Estimated by a model fitted to DFT

P-62m Pd2Si(10-10) on C2/c ZnSiO3(110)
functional: ML-estimated r2SCAN+rVV10
remark: this method failed a lab check: work of separation
work of separation: 1.5 J/m²

orthorhombic TiGe2 (010) deposited on α2-Ti3Al (0001)
functional: ML-estimated r2SCAN+rVV10
work of separation: 3.4 J/m²

hexagonal Pd2Si (10-10) deposited on trigonal MgI2 (0001)
functional: ML-estimated r2SCAN+rVV10
remark: this method failed a lab check: work of separation
work of separation: 0.4 J/m²

cubic LaPt2 (110) deposited on tetragonal Nb4O5 (100)
functional: ML-estimated r2SCAN+rVV10
work of separation: 3 J/m²

rock-salt HoAs (100) deposited on tetragonal TaP (101)
functional: ML-estimated r2SCAN+rVV10
work of separation: 1.8 J/m²

hexagonal TiB2 (10-11) deposited on C40 NbGe2 (0001)
functional: ML-estimated r2SCAN+rVV10
work of separation: 3.5 J/m²

orthorhombic Ni3B (011) deposited on tetragonal CoPt (001)
functional: ML-estimated r2SCAN+rVV10
work of separation: 4.4 J/m²

Fm-3m NaCl(100) on C2/c NdB3O6(10-1)
functional: ML-estimated r2SCAN+rVV10
work of separation: 0.4 J/m²